Q: What does ML-r2SCAN with HSE06 band edges give for an arsenic-on-selenium substitution (As(Se)) in ZnGa2Se4 (No. 82) (at the chemical potential limit most favorable to the defect) (remark: further charges may be stable)?
A: The defect formation enthalpy with the Fermi energy at midgap is 0.91 eV.

Task: estimate the ML model of the study of a defect (r2SCAN+rVV10, against HSE06's band edges) result for Ge on S's site in Sb4S4 (P21/c) (remark: further charges may be stable).
Answer: E_form (mid-gap Fermi level, growth conditions favoring the defect) 1.26 eV

Q: What does ML-r2SCAN+rVV10 with HSE06 band edges give for an iodine-on-tellurium substitution (I(Te)) in ordered Mg0.5Cd0.5Te (No. 160) (at the chemical potential limit most favorable to the defect) (remark: further charges may be stable)?
A: The defect formation enthalpy with the Fermi energy at midgap is 0.29 eV.

Q: What does ML-r2SCAN with HSE06 band edges give for a missing oxygen atom (V(O)) in Ba3Y2O6 (No. 139) (at the chemical potential limit most favorable to the defect) (remark: further charges may be stable)?
A: The defect formation enthalpy with the Fermi energy at midgap is -1.70 eV.